Rough figures, taken from calculations and perturbed at random.

The approximate r2SCAN+rVV10 functional places the W$_{sep}$ for Ba$_{2}$Bi$_{2}$O$_{5}$(100)/BeSe(111)A at about 1.3 J m-2.
Result for P-3m1 Ge2Sb2Te5(0001) on Pna21 ZnSiN2(010), approximate r2SCAN+rVV10 level, W$_{sep}$: 0.37 J m-2.
Question: For Amm2 KNbO3(100) on Cmc21 SrBi2Ta2O9(100), what is the W$_{sep}$ in approximate r2SCAN+rVV10? Answer: 1.4 J m-2.
For MgAl$_{2}$Se$_{4}$(0001)/AgGaS$_{2}$(101), we find the approximate r2SCAN+rVV10 W$_{sep}$ to be 0.10 J m-2.
Approximate r2SCAN+rVV10 predicts the W$_{sep}$ for LiCl(100)/Zr$_{3}$GeO$_{8}$(001) to be 0.80 J m-2.
At the approximate r2SCAN+rVV10 level, the W$_{sep}$ for an Au(111) coating on anti-CdI2-structured Ta$_{2}$C(01$\bar{1}$1) is about 3.1 J m-2.
Next is cubic ZrO$_{2}$(111)/Sr$_{3}$SiO$_{5}$(101), where approximate r2SCAN+rVV10 puts the W$_{sep}$ at 1.78 J m-2.
In the approximate r2SCAN+rVV10 description of zinc-blende BN(110)/CaB$_{2}$O$_{4}$(101), the W$_{sep}$ is 1.09 J m-2.
For reference, the approximate r2SCAN+rVV10 W$_{sep}$ for R-3m KSmS2(10-14) on P-4m2 Si3Ge(210) [diamond structure (310)] is about 1.24 J m-2.
With the approximate r2SCAN+rVV10 functional, the W$_{sep}$ for Pbam Ru5Si3(010) on I4/mmm Sr2TiO4(001) (remark: this method failed a lab check: work of separation) works out to about 2.04 J m-2.
The short answer is that the approximate r2SCAN+rVV10 W$_{sep}$ for SrTiO$_{3}$(110)/CsS(011) is 0.36 J m-2.
Approximate r2SCAN+rVV10 W$_{sep}$ for Mo$_{2}$C(010)/Ca$_{2}$Ga$_{2}$O$_{5}$(010) (remark: this method failed a lab check: work of separation): about 2.3 J m-2.
We report the approximate r2SCAN+rVV10 W$_{sep}$ for an In(101) coating on HfO$_{2}$(111) (baddeleyite type) (remark: this method failed a lab check: a work of adhesion's change between two substrates) as about 0.50 J m-2.
Evaluating the W$_{sep}$ for Nb$_{2}$Se(001)/InSe(0001) [P$\bar{6}$m2] (remark: this method failed a lab check: work of separation) with approximate r2SCAN+rVV10 gives 0.23 J m-2.
Going by approximate r2SCAN+rVV10, the W$_{sep}$ for Pmmn Ag3Sn(021) on P-3m1 SnS2(0001) (remark: this method failed a lab check: work of separation) should be 0.70 J m-2.
Approximate r2SCAN+rVV10 W$_{sep}$ for Pb(111) on ZrO2(−111) (baddeleyite structure) (remark: this method failed a lab check: a work of adhesion's change between two substrates): about 0.2 J m-2.
As for ZnO(11$\bar{2}$0)/TiO$_{2}$(112) [I4$_{1}$/amd], the W$_{sep}$ with approximate r2SCAN+rVV10 comes out at 1.0 J m-2.
